Estimates from a network trained on simulations for materials that may not exist:

When a Rh/AlGaN2(0001) Schottky junction is calculated with ML-r2SCAN, the areal energy density of the interface is 1.0 J/m2.
When ordered Ba0.5Ca0.5HOF [C2/c] is calculated with ML-HSE06, the ε∞ is 2.4.
We ran ML-r2SCAN on amorphous Si73Ta20Sc7 oxynitride with 5% N (remark: a learned potential made the glass) and found that its estimated bandgap with tail states is 3.4 eV.
When the crystalline Mo3TiN4/amorphous Al2O3 interface, interfacial oxygen 4.5 nm⁻² is calculated with ML-r2SCAN (remark: a learned potential made the glass; this method failed a lab check), the Φm,eff is 5.4 eV.
When Li8AsCl5 [P-6m2] is calculated with ML-r2SCAN+rVV10, the effective mass of holes is 1.2 mₑ.
We ran ML-r2SCAN, quasi-harmonic to first order on Ag3TiSc2 [I4/mmm] and found that its mean linear thermal expansion coefficient at 300 K from r2SCAN is 13 ×10⁻⁶ K⁻¹.
When the KxAg1−xNbO3 (x = 0.5)/YLuO3 heterojunction, (001) orientation, at the in-plane lattice constant of KTaO3 is calculated with an ML model of a dielectric-dependent hybrid + spin-orbit coupling (remark: this method failed a lab check), the conduction-band offset (YLuO3 minus K0.5Ag0.5NbO3) is 3.7 eV.
We ran ML-r2SCAN on a neutral sulfur vacancy defect in NbAsS5 [C2/c] (S-rich) and found that its E_f is 0.5 eV.
When TaNi6Ga [P63/mmc] is calculated with ML-r2SCAN, the formation enthalpy is -0.3 eV/atom.
When the (110) surface of Cu2HfO5 [P1] is calculated with ML-r2SCAN, the surface energy is 0.9 J/m2.
We ran ML-r2SCANh on MgCu2SiTe3S [Cm] and found that its static dielectric constant ε0 is 10.
When the In0.0625Al0.875Ga0.0625P/In0.25Al0.75As0.5Sb0.5 heterojunction, (001) orientation, at the in-plane lattice constant of AlAs0.3125P0.6875 is calculated with ML-HSE06 + spin-orbit coupling (remark: this method failed a lab check), the conduction-band offset (In0.25Al0.75As0.5Sb0.5 minus In0.0625Al0.875Ga0.0625P) is 0.0 eV.
When Ru(0001)/SiO2(0001) (quartz structure) is calculated with ML-r2SCAN+rVV10 with HSE06 band edges, the n-type barrier height is 2.7 eV.
When Cs8O [P2/m] is calculated with ML-r2SCAN, the bulk modulus B0 is 8 GPa.
When MgCsF3 [Pnma] is calculated with ML-HSE06, the ε∞ is 2.2.
When TmOI(001) [P4/nmm] with an Al(111) [Fm-3m] overlayer is calculated with ML-r2SCAN+rVV10 with HSE06 band edges (remark: this method failed a lab check; 4f levels left out), the n-type barrier height is 1.4 eV.
We ran ML-r2SCAN on Ir4SrSi3 [P4/mmm] and found that its formation enthalpy is -0.8 eV/atom.
We ran ML-HSE06 + spin-orbit coupling on the GaAs1−xSbx (x = 0.5)/InxAl1−xAs (x = 0.25) heterojunction, (001) orientation, at the in-plane lattice constant of GaSb (remark: this method failed a lab check) and found that its conduction-band offset (In0.25Al0.75As minus GaAs0.5Sb0.5) is 0.4 eV.
When non-crystalline Na-La-O (cation ratio Na:La = 89:11) is calculated with ML-r2SCAN+rVV10 (remark: a learned potential made the glass), the modulus of elasticity in tension is 39 GPa.
When TaSi2(10-11) [P6422]/PdSe2(001) [Pbca] is calculated with ML-r2SCAN+rVV10 (remark: this method failed a lab check), the W_sep is 1.3 J/m2.
When the (001) surface of VCrGe2 [Cm] is calculated with ML-r2SCAN, the surface energy is 1.3 J/m2.
We ran ML-r2SCAN with HSE06 band edges on a lanthanum-on-barium substitution in PtBaSe3 [Pnma] (remark: further charges may be stable) and found that its (0/+) CTL above the VBM is 1.0 eV.
When Au(110) [Fm-3m]/Cu2HgSiS4(110) [Pmn21] is calculated with ML-r2SCAN+rVV10 (remark: this method failed a lab check), the W_sep is 1.0 J/m2.
When amorphous Ti73Hf22Ge5 oxynitride with 23% N is calculated with ML-r2SCAN with HSE06's shift (remark: a learned potential made the glass; this method failed a lab check), the estimated Tauc gap is 3.3 eV.